Machine-learning estimates, not calculations

- beta-silicon nitride (#176), B_{Si}–Sn_{Si} pair: ML-estimated HSE06 (remark: shallow levels aren't counted) (3-/-) thermodynamic transition level above the valence band edge 4.69 eV
- alpha-Al2O3 (R-3c), Y on Al's site next to interstitial H: estimated HSE06 (remark: shallow levels aren't counted) (-/+) thermodynamic transition level above the valence band edge 5.42 eV
- monoclinic hafnium oxide, Lu_{Hf}–O_{i} pair: ML-estimated HSE06 (remark: shallow levels aren't counted) (0/+) thermodynamic transition level above the valence band edge 1.19 eV
- aluminum nitride, Br_{N}–H_{i} pair: surrogate HSE06 (remark: shallow levels aren't counted) (+/3+) thermodynamic transition level above the valence band edge 1.92 eV
- β-silicon carbide, S_{C}–H_{i} pair: surrogate HSE06 (remark: shallow levels aren't counted) (+/3+) thermodynamic transition level above the valence band edge 0.58 eV